Output of a DFT surrogate for real and hypothetical materials (not simulated directly)

ML-r2SCAN with hybrid band edges gives amorphous B0.6Mg0.4O1.3 on Ge (remark: a learned potential made the glass; this method failed a lab check) a conduction-edge offset (insulator minus the semiconductor) of 3.95 eV.
ML-r2SCAN with hybrid band edges predicts that the amorphous Al₀.₉Ba₀.₁O₁.₀₅P₀.₂₆/4H-SiC interface (remark: a learned potential made the glass; this method failed a lab check) has a conduction-edge offset (insulator minus the semiconductor) of 0.95 eV.
ML-r2SCAN with hybrid band edges gives the amorphous Zr₀.₉Hf₀.₁O₁.₇₁P₀.₁₉/AlGaAs₂ interface (remark: a learned potential made the glass; this method failed a lab check) a conduction-edge offset (insulator minus the semiconductor) of 0.89 eV.
ML-r2SCAN with hybrid band edges predicts that the amorphous SiₓHf₁₋ₓO₂ (x = 0.6)/monolayer MoS₂ interface (remark: a learned potential made the glass; this method failed a lab check) has a conduction-edge offset (insulator minus the semiconductor) of 2.66 eV.
ML-r2SCAN with hybrid band edges predicts that amorphous GeO2 on monolayer MoS2 (remark: a learned potential made the glass; this method failed a lab check) has a conduction-edge offset (insulator minus the semiconductor) of 0.81 eV.
ML-r2SCAN with hybrid band edges gives the amorphous Al₀.₈Ta₀.₂O₁.₇/GaN interface (remark: a learned potential made the glass; this method failed a lab check) a conduction-edge offset (insulator minus the semiconductor) of 2.39 eV.
ML-r2SCAN with hybrid band edges gives the amorphous Al₀.₈Si₀.₂O₁.₃₇N₀.₁₅/Ge interface (remark: a learned potential made the glass; this method failed a lab check) a conduction-edge offset (insulator minus the semiconductor) of 2.97 eV.
ML-r2SCAN with hybrid band edges gives the amorphous Be₀.₆Zr₀.₄O₁.₄/4H-SiC interface (remark: a learned potential made the glass; this method failed a lab check) a conduction-edge offset (insulator minus the semiconductor) of 0.92 eV.
ML-r2SCAN with hybrid band edges predicts that the amorphous Ti₀.₆Pr₀.₄O₁.₈/4H-SiC interface (remark: a learned potential made the glass; this method failed a lab check; 4f levels left out) has a conduction-edge offset (insulator minus the semiconductor) of -0.17 eV.
ML-r2SCAN with hybrid band edges gives the amorphous Hf₀.₆Ga₀.₄O₁.₁N₀.₄₇/Si interface (remark: a learned potential made the glass; this method failed a lab check) a conduction-edge offset (insulator minus the semiconductor) of 0.80 eV.
ML-r2SCAN with hybrid band edges gives the amorphous Al₀.₉P₀.₁O₁.₆/4H-SiC interface (remark: a learned potential made the glass; this method failed a lab check) a conduction-edge offset (insulator minus the semiconductor) of 1.34 eV.
ML-r2SCAN with hybrid band edges predicts that amorphous ZnO on InSb (remark: a learned potential made the glass; this method failed a lab check) has a conduction-edge offset (insulator minus the semiconductor) of 0.76 eV.